Machine-learning estimates, not calculations

We ran surrogate HSE06 on an extra, interstitial Be atom beside Be replacing a Hf atom in monoclinic HfO2 (remark: shallow levels aren't counted) and found that its E(+2/0) − E_VBM is 0.78 eV.

We ran ML-predicted r2SCAN on Ru on interstitial sites in the +4 charge state in SiC [F-43m] (3C) and found that its rate-limiting migration barrier is 3.49 eV.

We ran ML-predicted HSE06 on Ca on In's site next to interstitial H in c-In2O3 (remark: shallow levels aren't counted) and found that its (+1/0) level measured from the valence band maximum is 0.33 eV.

When the B_Al-N_i complex in theta-Al2O3 is calculated with ML-estimated HSE06, the charge-conserving binding energy for B_Al(+1) + N_i(+2) → B_Al–N_i(+3) is 0.94 eV.

We ran ML-estimated HSE06 on a La atom occupying a Zn site next to a F interstitial in InGaZnO4 [P2/m] (an ordered alloy) (remark: shallow levels aren't counted) and found that its transition level below conduction band (+1/0) is 2.45 eV.

We ran ML-estimated HSE06 on the Ge_Zr-Si_Zr complex in monoclinic ZrO2 (remark: shallow levels aren't counted) and found that its +1/0 thermodynamic level (from VBM) is 0.81 eV.